Output of a DFT surrogate for known or invented materials:

Task: estimate the ML-r²SCAN result for Sm2GeO5 [P21/c].
Answer: formation enthalpy -3.1 eV per atom

Q: What does ML-r²SCAN give for CdSe (0001) covered by ScIr2?
A: The interface energy is 0.0 J m⁻².

Q: What does ML-DD-RSH-CAM give for Rh on Zn's site in Zn2TeSe [Cm] (remark: further charges may be stable)?
A: The (0/−) CTL above the VBM is 1.8 eV.

Task: estimate the ML-r2SCAN+rVV10 result for YTiNiSb2Pd [Cm].
Answer: bulk modulus B0 114 GPa

Q: What does ML-r²SCAN give for CaZrSi2O7 [C2]?
A: The static dielectric constant is 12.

Task: estimate the ML-HSE06 result for GaMnAgSe3 [Cc].
Answer: estimated band gap Eg 1.9 eV

Q: What does ML-r2SCAN+U give for CrSn2V3P6O24 [P1]?
A: The mh is 19 mₑ.

Task: estimate the ML-r2SCAN+U result for Ni2Na2B12O21 [C2/c] (absolute temperature 300 K).
Answer: lattice thermal conductivity κl in the absence of isotopic disorder 2.0 W/m·K

Q: What does ML-r2SCAN+rVV10 with HSE06 band edges give for Re (0001) on top of α-silicon nitride-structured Si3N4 (10−10)?
A: The n-type barrier height is 3.9 eV.

Q: What does ML-HSE06 give for the point defect N_O in PbLi8O6 [R-3] (remark: further charges may be stable)?
A: The (0/−) CTL above the VBM is 2.4 eV.

Q: What does ML-HSE06 give for Sc6Si2Hg2BiO17 [P-1]?
A: The formation enthalpy is -2.7 eV per atom.

Task: estimate the ML-HSE06 + spin-orbit coupling result for the InxAl1−xP (x = 0.125)/In0.1875Al0.25Ga0.5625As0.25P0.75 heterojunction, (001) orientation, at the in-plane lattice constant of GaAs (remark: this method failed a lab check).
Answer: hole barrier from In0.125Al0.875P into In0.1875Al0.25Ga0.5625As0.25P0.75 -0.4 eV

Task: estimate the ML-r²SCAN result for Fe-Cu-Sc amorphous alloy (12 at.% Cu and 11 at.% Sc, balance Fe) (remark: a learned potential made the glass; the modulus is about 15% above a fully relaxed glass's).
Answer: tensile modulus 117 GPa

Q: What does ML-r2SCAN+rVV10 give for Zr2GeSSe2 in bilayer form (remark: this method failed a lab check)?
A: The reversible work of separation per unit interface area is 0.40 J m⁻².

Q: What does ML-vdW-DF-cx give for the (001) surface of Na3Gd3MgTe7 [P21/m]?
A: The ionisation energy is 3.8 eV.

Task: estimate the ML-r2SCAN+rVV10 result for amorphous aluminum titanium boron oxide (Al0.58Ti0.23B0.19O1.615) (remark: a learned potential made the glass).
Answer: tensile modulus 129 GPa

Q: What does ML-r²SCAN give for PdLiTe2 [R-3m]?
A: The free-carrier plasma frequency is 4.4 eV.

Q: What does ML-r2SCAN+rVV10 give for Pt(001) on Mo2N(100) (anti-anatase structure) (remark: this method failed a lab check)?
A: The interfacial cleavage energy is 4.2 J m⁻².

Q: What does ML-HSE06 give for MnAg2SiSe4 [I-42m]?
A: The estimated band gap Eg is 1.8 eV.

Task: estimate the ML-r2SCAN+rVV10 with HSE06 band edges result for Fm-3m Ca(111) on P4/nmm LaOF(001) (remark: this method failed a lab check).
Answer: n-type barrier height 1.7 eV

Task: estimate the ML-r²SCAN result for Ac2MgTaFeO8 [P-3m1] (remark: without LO-TO splitting).
Answer: highest-frequency Γ mode without LO–TO splitting 794 cm-1

Task: estimate the ML-r2SCAN+rVV10 result for NbClF8 [Pcca].
Answer: bulk modulus B0 17 GPa

Q: What does ML-r²SCAN give for Hf-doped hcp-Co at 800 K?
A: The Gibbs free energy of grain boundary segregation is -0.7 eV.

Q: What does ML-r2SCAN+U give for Ag3GeO4 [P-43n]?
A: The average linear thermal expansivity at T = 300 K is 9 10⁻⁶/K.